# Values estimated by a neural network for real and hypothetical materials

ML-r²SCAN+rVV10 gives CoSb16Ge15Te48 [R3, No. 146] a predicted band gap of 0.03 eV.
ML-r²SCAN with hybrid band edges gives amorphous Al0.9Be0.1O0.88N0.38 on GaN (remark: a learned potential made the glass; this method failed a lab check) an electron barrier of 2.05 eV.
ML-r²SCAN+rVV10 predicts that amorphous GeAsSbTe (atomic ratio Ge:As:Sb:Te = 39:15:13:33) (remark: a learned potential made the glass) has a density of 5.50 g/cm³.
ML-r²SCAN+rVV10 with HSE06 band edges predicts that cubic CaS(100) on a rhombohedral Ba2BiSbO6(01-12) substrate has a valence offset (film less substrate) of 0.05 eV.
ML-r²SCAN+rVV10 gives amorphous Ba18.6Al15.7Si8.6B4.8O24.1N28.3 (remark: a learned potential made the glass) a Young's modulus of 68 GPa.
ML-r2SCAN meta-GGA gives Mg2Si3Sn2 [R3m, No. 160] a bulk modulus of 60 GPa.
ML-r²SCAN with HSE06 band edges predicts that a Mn5Ge3/AlGaN2(000-1) Schottky junction (remark: this method failed a lab check) has an electron barrier of 2.07 eV.
ML-r2SCAN meta-GGA gives FeCo5Ge4 [P4/mmm] a shear modulus of 69 GPa.
ML-r2SCAN meta-GGA gives one lithium and one sulfur atom with their lattice sites swapped in marinite Li2MnS2O8 (charge: 0) an energy to exchange two nearby atoms of 4.12 eV.
ML-r²SCAN+rVV10 predicts that one antimony and one tellurium atom with their lattice sites swapped in Ga4GeSb2Te [I-42m, No. 121] (charge: 0) has an energy to exchange two nearby atoms of 0.06 eV.
ML-r²SCAN+rVV10 gives AgLa2RbSe4 [Cmcm, No. 63] a bulk modulus of 42.7 GPa.
ML-r2SCAN meta-GGA gives Rh6Ga2ZnV9Al3 [R3m, No. 160] a plasma frequency of 1.57 eV.
ML-r2SCAN meta-GGA predicts that Sc3Hf2Y3Na3Rb3S16 [R-3m, No. 166] has a static dielectric constant of 14.0.
ML-r²SCAN+rVV10 gives Nb4Sr4Cs5S16 [P-1, No. 2] a predicted band gap of 0.35 eV.
ML-r2SCAN meta-GGA predicts that the (0001) surface of Sc3MgSn2 [P-3m1] has a surface energy of 0.96 J/m2.
ML-r²SCAN+U predicts that Cr4Ga8W3SO32 [P-1] has a bulk modulus of 158 GPa.
ML-r2SCAN meta-GGA predicts that a dilute Mn impurity in Ru [P63/mmc, No. 194] has a heat of solution from its element of 0.14 eV.
ML-r²SCAN with HSE06 band edges predicts that a NiBi2/AlP(110) Schottky junction (remark: this method failed a lab check) has an electron barrier of 0.81 eV.
ML-r2SCAN meta-GGA gives Rb2GdY3Au12F4 [Cmmm] a predicted band gap of 0.00 eV.
ML-r2SCAN meta-GGA predicts that the (0001) surface of LiCaBr3 [R-3] has a surface energy of 0.09 J/m2.
ML-r2SCAN meta-GGA gives crystalline HfCrN2 on amorphous HfSiO4 with 4.5 O/nm² between them (remark: a learned potential made the glass) a unrelaxed work of separation of 3.15 J/m².
ML-r2SCAN meta-GGA predicts that WCa3O6 [P2/m, No. 10] has a predicted band gap of 3.51 eV.
ML-r²SCAN with HSE06 band edges gives antisite carbon on the nitrogen sublattice in In5Be13C8N3 [R-3m, No. 166] (in the growth regime where the defect forms most readily) (remark: further charges may be stable) a formation energy with Fermi level in mid gap of 0.45 eV.
ML-HSE06 hybrid DFT predicts that amorphous AsSbTe (atomic ratio As:Sb:Te = 53:9:38) (remark: a learned potential made the glass) has a predicted gap without tail states of 1.35 eV.